Estimated by a model fitted to DFT

estimated r²SCAN+rVV10 gives the Nb3Te(111)/Cu2SnTe3(101) interface a work of separation W_sep of 2.7 J/m^2.
estimated r²SCAN+rVV10 gives Sc(0001) on KTaO3(110) (cubic perovskite structure) (remark: this method failed a lab check: a work of adhesion's change between two substrates) a work of separation W_sep of 2.4 J/m^2.
estimated r²SCAN+rVV10 predicts that the Ta5Si3(110)/Sn(110) interface has a work of separation W_sep of 2.9 J/m^2.
estimated r²SCAN+rVV10 gives the Sc2Si2O7(010)/BaMg2Sb2(0001) interface a work of separation W_sep of 1.6 J/m^2.
estimated r²SCAN+rVV10 predicts that the Ba2NF(0001)/Si(111) interface has a work of separation W_sep of 1.6 J/m^2.
estimated r²SCAN+rVV10 predicts that the MgO(100)/CdSnAs2(110) interface has a work of separation W_sep of 0.4 J/m^2.
estimated r²SCAN+rVV10 predicts that the Ta2C(0001)/TbMg(111) interface has a work of separation W_sep of 2.9 J/m^2.
estimated r²SCAN+rVV10 predicts that the TbZn(100)/ScSi(111) interface has a work of separation W_sep of 2.4 J/m^2.